Crystal; Symmetry; Method; Remark; Predicted E_gap [eV]
monoclinic TlCuTeS; P21/c, #14; ML-GW (G0W0@HSE06); -; 0.6
Y3Rh2; I4/mcm; ML-HSE; -; 0.0
tetragonal Lu2Ge2O7; -; ML-HSE; -; 5.7
tetragonal Ag3SbS4; P-421c, #114; ML-DD-RSH-CAM with spin-orbit coupling; -; 1.6
orthorhombic LaBSe3; Pna21, #33; ML-HSE; -; 2.8
monoclinic Cs2H2As2O7; C2/c, #15; ML-HSE; -; 5.8
trigonal ScSiO3; P-31m, #162; ML-HSE; -; 4.6
YRu3B2; P6/mmm; ML-HSE; -; 0.0
triclinic C9H6O8Pb2; P-1, #2; ML-HSE; -; 4.4
CsKB2Br8; P-3; ML-HSE; -; 6.0
monoclinic Rb6BaSb2Cl14; C2/m, #12; ML-HSE; -; 4.0
orthorhombic BeP2; Pna21, #33; ML-GW (G0W0@r²SCAN); -; 2.2
tetragonal Ba2Sr4As3O2; I4/mmm, #139; ML-HSE; -; 0.0
Ag2FeTmO4; P-3m1; ML-HSE; 4f levels left out; 2.7
monoclinic Ca8(OH)14Te·H2O; Cm, #8; ML-HSE; -; 4.0
cubic AlFe4Ir; F-43m, #216; ML-HSE; -; 0.0
Al3Cd2Ga3Si4As10; I-4; ML-HSE; -; 1.5
Ra4RhNaCl2; P2/m; ML-HSE; -; 0.0
monoclinic Ti11Se8; C2/m, #12; ML-HSE; -; 0.0
rhombohedral AgAu3Sc4O8; R-3m, #166; ML-HSE; -; 3.1
La2Zn(SO4)2(TeO3)2; P-1; ML-HSE; -; 5.7
monoclinic BaBiBSe4; P21/m, #11; an ML model of an optimally tuned hybrid with spin-orbit coupling; -; 1.7
Ti3O3Se; P63mc; ML-HSE; -; 0.4
tetragonal MnBe3Fe3Co8B; P-4m2, #115; ML-HSE; -; 0.0